Estimates, from a fitted model

For each compound: ML-estimated bulk modulus K [GPa]; ML-estimated formation enthalpy [eV per atom]; ML-estimated mean atomic volume [Å³]; ML-estimated thermal conductivity [W/(m K)]
PrSr3O4: 101, -3.10, 16.8, 19.4
Sn9Ir7 (Pm): 150, -0.30, 19.2, 7.4
SrK2Mo2O8: 38.5, -2.42, 16.7, 1.78
Cu3NSi: 132, -0.07, 11.9, 20.2
Li4CoBO5: 72, -2.16, 9.0, 3.68
BaRbSeF: 32.2, -2.68, 29, 1.56
Ce2B5: 144, -0.66, 12.8, 21.9
Cr2CS: 171, -0.45, 11.0, 7.7
MnRhSe: 97, -0.56, 16.9, 4.69
S0.04O0.96: 7.5, 0.04, 14.7, 1.83
Nb2As4O15: 46.1, -1.86, 14.0, 4.83
TiV2Hg2S9: 35.9, -0.75, 22, 0.89
Co2Ho3C: 90, -0.38, 19.2, 2.67
rubidium scandium double tungstate (RbScW2O8): 33.9, -2.62, 18.0, 2.56
CsNa2SbS4: 18.9, -1.00, 29, 0.89
HCoB2: 201, -0.15, 6.6, 23.4
NaK3(TbO3)2: 67, -2.61, 16.4, 1.98
LaGe12Pd4: 105, -0.36, 18.5, 8.7
Cr0.62Te2Pt0.38: 44.2, -0.30, 25, 4.52
Nb5Li3B: 104, -0.09, 16.2, 20.8
KIrS3: 48.1, -0.72, 21, 4.29
Ga13N2: 68, -0.07, 18.1, 7.5
dysprosium diselenide (DySe2): 81, -1.73, 23, 11.6
LiY4InS8: 70, -1.99, 23, 1.64
BeZn4Cd5Te10: 46.3, -0.52, 30, 1.70
Tm2Pt2O7: 217, -2.25, 11.7, 5.6
Ce3Sb2: 59, -1.13, 31, 1.72
Br10Fe3Li: 15.1, -0.83, 28, 1.20
Na0.97Cs0.03I: 15.7, -1.50, 35, 1.33
Ti0.8Sn0.2S2: 47.4, -1.24, 19.9, 2.49
HoAl4 (#127): 80, -0.34, 19.2, 28.0
SiGe4Sb4: 45.4, -0.01, 26, 2.68